Machine-learning estimates, not calculations

Si (Fd-3m), +1 state of substitutional La on the Si sublattice diffusing with a Si vacancy, diamond-cubic by estimated r2SCAN -> diffusion barrier 2.72 eV
theta-Al2O3 (C2/m), Cl_O-C_i complex by ML-estimated HSE06 -> binding energy in the neutral charge state 2.68 eV
zinc-blende ZnTe, 1NN complex of the P_Zn substitutional defect with one Sr atom in place of a host Zn atom by ML-predicted HSE06 -> binding energy (positive if they attract) (P_Zn(+1) + Sr_Zn(0) → P_Zn–Sr_Zn(+1)) 0.36 eV
β-Ga2O3 (C2/m), As_O-F_O complex by estimated HSE06 (remark: shallow levels aren't counted) -> +6/+4 transition level relative to the CBM (downward) 3.39 eV
bixbyite In2O3, nearest-neighbor pair of a S_O substitution and a nitrogen atom occupying an oxygen site by ML-HSE06 -> binding energy with the Fermi level at mid-gap 1.3 eV
monoclinic HfO2, nearest-neighbour pair of the Li-on-Hf substitution and the Sn_Hf substitutional defect by surrogate HSE06 -> pair binding energy at total charge -3 0.17 eV
monoclinic ZrO2, Sc_Zr substitution paired with a cobalt atom at an interstitial site by ML-HSE06 (remark: shallow levels aren't counted) -> transition level below conduction band (+2/+1) 3.73 eV
wurtzite GaN, F_N-Fe_i complex by ML-HSE06 (remark: shallow levels aren't counted) -> transition level above valence band (+4/+3) 0.05 eV